{"formula": "largely disordered Zn/HfO2 interface", "xc": "ML-DFT-r2SCAN", "remark": "a learned potential made the glass; this method failed a lab check", "effective work function [eV]": 3.90}
{"formula": "Mg3MoN4", "sg": "C2", "case": "Rh_Mo center", "xc": "ML-r2SCAN with HSE06 band edges", "remark": "further charges may be stable", "(1+/0) thermodynamic transition level above the valence band edge [eV]": 0.95}
{"formula": "BaGa2Si2O8", "sg": "P21/c", "xc": "ML-DFT-r2SCAN", "εs": 6.9}
{"formula": "Y4O5", "sg": "P-3m1", "case": "Cl on O's site, in the growth that favours it most", "xc": "ML-r2SCAN with HSE06 band edges", "remark": "further charges may be stable", "formation energy ΔEf with the Fermi level at the center of the bandgap [eV]": 1.24}
{"formula": "monolayer Bi2Se3 on ZrN(100)", "xc": "ML-r2SCAN+rVV10 with HSE06 band edges", "remark": "this method failed a lab check", "n-type Schottky barrier height [eV]": -0.89}
{"formula": "PdSn/Si (111)", "xc": "ML-DFT-r2SCAN", "interfacial energy [J/m2]": 0.55}
{"formula": "Nb3Ga2B4", "sg": "Immm", "xc": "ML-DFT-r2SCAN", "heat of formation [eV atom⁻¹]": -0.62}
{"formula": "TiV9Cu6WSe23", "sg": "P-42m", "xc": "ML-DFT-HSE06", "estimated bandgap [eV]": 0.57}
{"formula": "RbCe2Mn5Cu9As10", "sg": "Pmmm", "xc": "ML-DFT-r2SCAN", "estimated bandgap [eV]": 0.00}
{"formula": "amorphous Al42In33Si16Sn9 oxide", "xc": "ML-r2SCAN+rVV10", "remark": "a learned potential made the glass", "formation energy per atom (E_form) [eV atom⁻¹]": -2.55}
{"formula": "B10H18O6", "sg": "P21/c", "xc": "ML-r2SCAN+rVV10", "heat of formation [eV atom⁻¹]": -0.68}
{"formula": "amorphous As11Ga4Te85", "xc": "an ML model of a learned potential", "density [g/cc]": 5.70}
{"formula": "Ta6Mg7Ga16(331) surface", "sg": "Fm-3m", "xc": "ML-DFT-PBEsol", "surface energy γ [J/m2]": 1.17}
{"formula": "Al2O3 (01−12) (corundum type)–Mg (0001) interface", "xc": "ML-r2SCAN+rVV10 with HSE06 band edges", "n-type Schottky barrier height [eV]": 3.18}
{"formula": "amorphous Si0.58P0.42O0.68N1.02", "xc": "ML-r2SCAN+rVV10", "remark": "a learned potential made the glass", "density [g/cc]": 2.90}
{"formula": "RbK2Zn2F7", "sg": "I4/mmm", "xc": "ML-DFT-r2SCAN", "hole mass [m0]": 2.26}
{"formula": "SnP2(010) surface", "sg": "Pmc21", "xc": "ML-DFT-r2SCAN", "IP [eV]": 5.22}
{"formula": "crystalline NbTaC2/HfO2 interface", "xc": "ML-DFT-r2SCAN", "remark": "a learned potential made the glass", "work of separation with slabs frozen at the interface geometry [J/m2]": 1.80}
{"formula": "amorphous Zr60B26Mo14", "xc": "ML-DFT-r2SCAN", "remark": "a learned potential made the glass; the modulus is about 15% above a fully relaxed glass's", "E-modulus [GPa]": 110}
{"formula": "Ag(111) on Ni2B(112) (CuAl2 structure)", "xc": "ML-r2SCAN+rVV10", "remark": "this method failed a lab check", "interfacial work of separation [J/m2]": 2.66}
{"formula": "CaZn2PtSi", "sg": "I-4m2", "xc": "ML-DFT-r2SCAN", "estimated bandgap [eV]": 0.00}
{"formula": "AlAs/AlSb interface, coherently strained to (001)-oriented InP", "xc": "ML-HSE06+SOC", "remark": "this method failed a lab check", "conduction band offset Ec(AlSb) − Ec(AlAs) [eV]": 0.29}
{"formula": "Ru5Rh4", "sg": "I4/mmm", "xc": "ML-DFT-r2SCAN", "estimated bandgap [eV]": 0.00}
{"formula": "Sc3MoO6", "sg": "R3", "xc": "ML-r2SCAN+U+rVV10, with HSE06's ε∞", "εs": 15.2}
{"formula": "Ba2CaO4", "sg": "I-42d", "xc": "ML-r2SCAN+rVV10", "heat of formation [eV atom⁻¹]": -2.59}
{"formula": "Mg2Au/In2AsP (001)", "xc": "ML-r2SCAN with HSE06 band edges", "remark": "this method failed a lab check", "n-type Schottky barrier height [eV]": -0.18}
{"formula": "In5Co5B5Sb4Ir6", "sg": "Pm", "xc": "ML-DFT-r2SCAN", "bulk elastic modulus [GPa]": 156}
{"formula": "BaAuPt2(010) surface", "sg": "Cm", "xc": "ML-DFT-r2SCAN", "surface energy γ [J/m2]": 1.07}
{"formula": "AlSi3C3N", "sg": "P3m1", "case": "neutral V_N center, N-rich", "xc": "ML-DFT-r2SCAN", "formation energy E_f [eV]": 5.60}
{"formula": "crystalline WAlC2/Al2O3 interface, with 4.5 O/nm² at the interface", "xc": "ML-DFT-r2SCAN", "remark": "a learned potential made the glass; this method failed a lab check", "effective work function [eV]": 4.10}
{"formula": "Ca5Ge2N6", "sg": "C2/m", "xc": "ML-DFT-HSE06", "estimated bandgap [eV]": 3.36}
{"formula": "Pt2CoMg(111) surface", "sg": "P4/mmm", "xc": "ML-BEEF-vdW, on RPBE's structures", "COOH adsorption energy (BEEF-vdW) [eV]": -0.89}